Estimates, from a fitted model

Columns: ML-estimated formation enthalpy [eV per atom]; ML-estimated highest phonon frequency [cm^-1]; ML-estimated shear modulus [GPa]; ML-estimated thermal conductivity [W/(m K)]
SrGeBiClF12 -2.3, 769, 12.6, 0.74
Li5Hg3 -0.36, 331, 13.7, 39.3
AgTaCl6 -1.3, 367, 5.8, 0.58
Ag9Co4Ho11 -0.29, 181, 27.6, 9.4
W3O8 -2.1, 932, 113, 30.6
scandium orthoarsenate -2.6, 914, 75, 9.3
CsBiZn2S4 -0.9, 368, 17.9, 0.68
Er4CuRu5O17 -2.2, 714, 74, 3.37
LiBaN -0.57, 621, 18.6, 2.05
DyMnH3O3 -1.9, 2447, 41.3, 2.60
Eu3Zn -0.21, 109, 10.6, 4.53
Pr2Si -0.63, 232, 28.3, 4.88
Yb2GeO5 -3.2, 835, 56, 3.81
TlPb2O2 -0.9, 416, 12.3, 1.32
KInI4 -1.0, 187, 4.85, 0.441
TeSe2 -0.03, 212, 14.0, 1.59
V2Ir -0.38, 314, 104, 15.3
TmNb -0.01, 149, 33.3, 22.6
Ag3GaO3 -0.9, 650, 14.9, 1.40
ordered In0.5Ga0.5SeI0.5Cl0.5 -0.8, 338, 10.8, 0.79
V3BiN -0.52, 606, 65, 7.8
Cr0.1Mn0.9O2 [P42/mnm] -1.8, 793, 88, 9.2
Nb5Sn3 -0.27, 268, 64, 7.4
Al3SnI2Cl9 -1.5, 495, 4.97, 0.59